# Properties predicted by machine learning for known or invented materials

Within ML-hybrid DFT (HSE06), Rb2NiSe2 [P213] is found to have a predicted smallest direct gap of 2.66 eV.

Within ML-hybrid DFT (HSE06), K3NaTh2O6 [C2/c] is found to have a predicted smallest direct gap of 5.27 eV.

Within ML-hybrid DFT (HSE06), Mn3O2F4 [P42/mnm] is found to have a predicted smallest direct gap of 2.87 eV.

Within ML-hybrid DFT (HSE06), GaTa7O19 [P1] is found to have a predicted smallest direct gap of 4.45 eV.

Within ML-hybrid DFT (HSE06), CuZnFe4O8 [R3m] is found to have a predicted smallest direct gap of 2.19 eV.

C4H8N2O2 [Pbca] was studied in ML-r²SCAN+rVV10, where its predicted smallest direct gap equals 4.81 eV.

TlCuUS3 [P21] was studied in ML-r²SCAN+rVV10, where its predicted smallest direct gap equals 0.51 eV.

Within ML-DFT (r2SCAN), AgPdNbO4 [Pca21] is found to have a predicted smallest direct gap of 1.08 eV.